Estimates, from a fitted model

The ML-estimated thermal conductivity of Mn0.58Fe0.42CO3 takes the value 5.3 W/m·K.